Estimated by a model fitted to DFT

With ML-HSE06, we obtain for the Ge_Si substitutional defect paired with the Hf_Zr substitutional defect at nearest-neighbour distance in zircon, ZrSiO4 a binding energy (positive if they attract) (between neutral defects) of 0.05 eV.
With ML-estimated HSE06, we obtain for a complex of Ta replacing a Ga atom and substitutional Y on the Ga sublattice in wurtzite GaN (P63mc) a binding energy (positive if they attract) (Fermi level at the conduction band's bottom) of 0.26 eV.
With surrogate HSE, we obtain for a pair made of a nitrogen-for-oxygen substitution and the vanadium interstitial in θ-aluminum oxide (C2/m, no. 12) a binding energy (positive if they attract) (N_O(0) + vanadium_i(+2) → N_O–vanadium_i(+2)) of 0.55 eV.
Calculations on interstitial Be next to interstitial vanadium (V, which isn't a vacancy) in diamond cubic Si (Fd-3m) with ML-estimated HSE06 yield an E_bind for neutral defects (isolated defects minus complex) of 1.11 eV.
With ML-predicted HSE06, we obtain for the Si_O-V_Zr complex in monoclinic ZrO2 a binding energy (positive if they attract) (between neutral defects) of 9.39 eV.
Calculations on a complex of S in place of one O atom and a Be_i interstitial in baddeleyite-type HfO2 with estimated HSE06 yield an equilibrium binding energy at the host's own trapped hole's level of -2.7 eV.
With ML-estimated HSE06, we obtain for a complex of a missing O atom and a Li interstitial in wurtzite ZnO a Fermi-level-dependent binding energy at mid-gap of -0.63 eV.
With surrogate HSE06, we obtain for C replacing a Zn atom next to F in place of one Se atom in zinc-blende ZnSe (F-43m) a binding energy (positive if they attract) (C_Zn(+2) + F_Se(+1) → C_Zn–F_Se(+3)) of 0.15 eV.
With estimated HSE06, we obtain for Al on In's site next to N on O's site in crystalline InGaZnO4, with Ga and Zn ordered in rows a neutral binding energy of -0.03 eV.
With ML-HSE06, we obtain for a Sb_C substitution paired with an extra, interstitial copper atom in 4H-SiC a Fermi-level-dependent binding energy at the conduction band's bottom of 0.84 eV.
With ML-HSE06, we obtain for substitutional S on the C sublattice paired with a Li atom at an interstitial site in C (Fd-3m) a binding energy associated with S_C(+1) + Li_i(+1) → S_C–Li_i(+2) of -0.36 eV.
With ML-estimated HSE06, we obtain for the B_N-Ti_B pair in bulk hexagonal BN a stabilization energy of the pair in B_N(-1) + Ti_B(0) → B_N–Ti_B(-1) of 2.09 eV.
With estimated HSE06, we obtain for W on Mo's site next to interstitial Mn in 2H-MoS2 (P63/mmc) a binding energy in the neutral charge state of 0.05 eV.
Calculations on a complex of F substituting for O and the Be_Ge substitutional defect at nearest-neighbour separation in rutile GeO2 with ML-predicted HSE06 yield an association energy for Be_Ge(-2) + F_O(+1) → Be_Ge–F_O(-1) of 1.56 eV.
With estimated HSE06, we obtain for a nearest-neighbor pair of a missing calcium atom and an Ag_Ca substitution in fluorite CaF2 a binding energy in the neutral charge state of 0.81 eV.
Calculations on Mg on Hf's site next to interstitial Na in Hf0.5Zr0.5O2 in hafnia's polar orthorhombic form, with Hf and Zr in alternate (001) planes with ML-estimated HSE06 yield a pair binding energy for a Fermi level at the conduction band's bottom of 0.48 eV.
With ML-predicted HSE06, we obtain for the C-on-As substitution directly beside F substituting for As in zinc-blende BAs an association energy for C_As(-1) + F_As(-1) → C_As–F_As(-2) of 0.17 eV.
Calculations on one Sn atom in place of a host In atom and Sr at a site normally held by In on neighbouring sites in bixbyite In2O3 (Ia-3) with ML-estimated HSE06 yield a complex binding energy, Sn_In(+1) + Sr_In(-1) → Sn_In–Sr_In(0) of 0.47 eV.
With estimated HSE06, we obtain for a complex of Sb in place of one Si atom and a Na_i interstitial in alpha-quartz SiO2 (P3221) a defect-pair binding energy for Sb_Si(-1) + Na_i(-1) → Sb_Si–Na_i(-2) of 1.06 eV.
Calculations on a scandium atom occupying a gallium site next to strontium replacing a gallium atom in zinc-blende GaAs with ML-estimated HSE06 yield a pair binding energy (Sc_Ga(0) + Sr_Ga(0) → Sc_Ga–Sr_Ga(0)) of 0.05 eV.
With ML-estimated HSE06, we obtain for substitutional Ge on the In site next to O at an interstitial site in zinc-blende InP a binding energy (positive if they attract) (Ge_In(+1) + O_i(0) → Ge_In–O_i(+1)) of 0.23 eV.
Calculations on the F interstitial directly beside Li on the Ga sublattice in monoclinic Ga2O3 with ML-estimated HSE06 yield a binding energy for Li_Ga(+1) + F_i(0) → Li_Ga–F_i(+1) of 1.57 eV.
With ML-predicted HSE06, we obtain for interstitial H next to interstitial N in wurtzite AlN (P63mc) a binding energy of the complex formed via H_i(+1) + N_i(0) → H_i–N_i(+1) of 1.19 eV.
Calculations on the nearest-neighbour configuration of the Sc_Ti substitutional defect and interstitial Cr in rutile (TiO2) with ML-predicted HSE06 yield a binding energy for Sc_Ti(-1) + Cr_i(+1) → Sc_Ti–Cr_i(0) of 0.21 eV.